{"compound": "amorphous Si29.8Y4.4B2.6O49.3N13.9", "method": "ML-r2SCAN+rVV10", "remark": "a learned potential made the glass", "mass density (ρ) [g/cm3]": 2.79}
{"compound": "TiSe2/1L-SnO junction", "method": "ML-r2SCAN+rVV10 with HSE06 band edges", "remark": "this method failed a lab check", "electron injection barrier [eV]": 3.02}